Note: every value here is a machine-learned estimate of the named method's result; none was calculated or measured. Some random noise has been added.

With the estimated HSE06 functional, the pairing energy (isolated neutral defects minus neutral pair, positive if bound) for a complex of B substituting for Si and Bi substituting for Si at nearest-neighbour separation in SiGe, ordered as zinc blende (the real alloy is random) works out to about 1.14 eV.
Next is SiGe, ordered as zinc blende (the real alloy is random) in which the Si monovacancy has captured interstitial Ag, where estimated HSE06 puts the binding energy (neutral pair relative to its separate neutral parts, positive if bound) at 3.7 eV.
Note on substitutional Te on the Ge site adjacent to an extra Ta atom between lattice sites in germanium: neutral-pair binding energy with estimated HSE06 is 0.9 eV.
With exchange and correlation described by estimated HSE06, the interstitial detachment energy (cost of moving the added interstitial far from the cluster, all species neutral) for the S interstitial bound to a complex of one vacancy and four As on adjoining lattice sites in germanium is 0.60 eV.
If estimated HSE06 is used for the vacancy-centred Be2Ge2V cluster in silicon, the resulting cluster binding energy (isolated neutral vacancy and dopants minus the neutral cluster) is about 4.1 eV.
Applied to Au occupying one Si site as a nearest neighbour of Al at an interstitial site in Si (Fd-3m), estimated HSE06 gives the defect-pair binding energy (all species neutral, positive for attraction) as 2.1 eV.
According to estimated HSE06, the binding energy (energy released when two neutral defects form a neutral pair) for substitutional Ti immediately neighbouring a single Co interstitial in Ge (Fd-3m) equals 1.0 eV.
The estimated HSE06 value of the defect-defect binding energy for a single F atom replacing Ge and As on the Ge sublattice side by side in SiGe (F-43m) (remark: all defects neutral) is about 0.77 eV.
For the dopant-decorated vacancy SiN2V in germanium (remark: all defects neutral), the estimated HSE06 total cluster binding energy is 3.5 eV.
We consider a single Se2V defect in silicon with interstitial Cl attached, for which the estimated HSE06 interstitial binding energy (relative to the existing neutral cluster and a distant neutral interstitial, positive if bound) is 3.7 eV.
The estimated HSE06 total binding energy (neutral cluster relative to all its separate neutral parts, positive if bound) for a vacant site bordered by one Al and three Sn in substitutional positions in germanium is about 2.4 eV.
For La on the Ge sublattice next to Sn substituting for Ge in Ge, we find the estimated HSE06 pair binding energy (energy of the isolated neutral defects minus that of the neutral pair) to be about 1.03 eV.
Density functional theory with estimated HSE06 puts the defect binding energy (pair and separate parts all uncharged, positive means bound) for the Ge_Si substitutional defect as a nearest neighbour of the Pd interstitial in Si at 0.0 eV.
For a complex of one vacancy and one B on adjoining lattice sites in silicon after capturing one Fe atom in an interstitial position, the sequential binding energy (energy with which the preformed neutral cluster holds one further neutral interstitial) expected from estimated HSE06 is 4.20 eV.
In estimated HSE06, the full dissociation energy (cost of separating the cluster into a vacancy and individual dopants, all neutral) associated with a vacancy with two Zn and one Mg on neighbouring lattice sites in Ge (Fd-3m) is 3.6 eV.
The predicted total neutral-cluster binding energy for a vacancy whose nearest neighbours include one Al and three Te in Ge, using estimated HSE06, is about 7.0 eV.
Going by estimated HSE06, the binding energy (separated minus paired, all defects neutral) for silicon with one Mg atom in place of a host Si atom sitting right next to a single B interstitial should be 4.4 eV.
